# Machine-learning estimates for known or invented materials (not first-principles results)

With ML-r2SCAN, we obtain for the (100) half-Heusler TiPdSb surface a vacuum work function of 4.09 eV. Calculations on a neutral Zn vacancy in SrMg2Zn2 [I4/mmm] (Zn-rich) with ML-r2SCAN yield an energy of formation of 0.82 eV. Calculations on amorphous Sb20Ge14As9S57 with ML-r²SCAN+D3 (remark: a learned potential made the glass) yield a form. energy of -0.20 eV per atom. With ML-r2SCAN, we obtain for a-Ga52In28As14Te6 (remark: a learned potential made the glass) a static relative permittivity ε_r of 23.9. Calculations on Al3La on amorphous HfO2 with ML-r2SCAN (remark: a learned potential made the glass; this method failed a lab check) yield an effective metal work function of 3.36 eV. With ML-r²SCAN+rVV10, we obtain for Re(0001) on Bi2O3(−101) (bismite structure) (remark: this method failed a lab check) an interface separation energy of 1.43 J/m2. With ML-r²SCAN+rVV10, we obtain for K6OBr4 [R-3c] a hole effective mass of 17.1 m0. With ML-r2SCAN, we obtain for a Rh3Hf electrode on a-Al2O3, with 2 interfacial O atoms per nm² (remark: a learned potential made the glass; this method failed a lab check) an effective metal work function of 4.70 eV. Calculations on bilayer Bi2Te2S with ML-r²SCAN+rVV10 (remark: this method failed a lab check) yield a separation energy per unit area of 0.289 J/m2. Calculations on the (001) Na2HPO3 surface [P2_1/c] (from the bulk band edges) with ML-r2SCAN yield an ionisation energy of 5.95 eV. Calculations on amorphous As57Te29Se14 with ML-r2SCAN (remark: a learned potential made the glass) yield a static relative permittivity ε_r of 19.2. With ML-B3LYP, we obtain for Na3La3Sn2O10 [P-1] an optical permittivity ε_opt of 3.41. Calculations on the (010) Li2SnSe3 surface [Cmc2_1] with ML-r2SCAN yield an E_surf of 0.32 J/m2. With ML-r2SCAN, we obtain for Zr2Ga4C5 [R-3m] an unscreened plasma frequency of 2.65 eV. With ML-r²SCAN+rVV10, we obtain for C5H11F4O2P [P-1] a hole effective mass of 15.5 m0. Calculations on a Fe3Mo electrode on a-ZrO2, with 7 interfacial O atoms per nm² with ML-r2SCAN (remark: a learned potential made the glass) yield a work of separation with slabs frozen at the interface geometry of 2.66 J/m2. With ML-r²SCANh, we obtain for HgMoO4 [C2/c] a formation enthalpy of -1.53 eV per atom. Calculations on a SiGe (Ge content 25%)/SiGe (Ge content 3.125%) heterostructure (substrate: GaAs(001)) with ML-HSE06 with spin–orbit coupling (remark: this method failed a lab check) yield an electron barrier from Si0.75Ge0.25 into Si0.96875Ge0.03125 of -0.17 eV. Calculations on Ru(0001) on PbWO4(101) (scheelite structure) with ML-r²SCAN+rVV10 with HSE06 band edges yield a Φ_Bn of 1.79 eV. Calculations on V2CoPbS6O [I4/mmm] with ML-r²SCAN+rVV10 yield a hole effective mass of 1.51 m0. Calculations on the (001) PtTeO3 surface [P2_1/m] with ML-r²SCAN+rVV10 yield an ionisation energy of 4.63 eV. Calculations on HfS3(001) with a Pd(100) overlayer with ML-r²SCAN+rVV10 with HSE06 band edges (remark: this method failed a lab check) yield a Φ_Bn of 0.37 eV. Calculations on a SnSe(100) (Pnma)/HfS2(0001) junction with ML-r²SCAN+rVV10 (remark: this method failed a lab check) yield a work of separation per unit area of 0.32 J/m2. Calculations on Si2C3H6 [R-3c] (temperature: 300) with ML-r2SCAN yield an isotope-pure κ_ph at T = 300 K, averaged over directions (BTE, r2SCAN) of 14.1 W/m-K.